formula  space group  functional  formation energy from the elements [eV atom⁻¹]
TiPt7O2  Cm, monoclinic  ML-r2SCAN  -0.65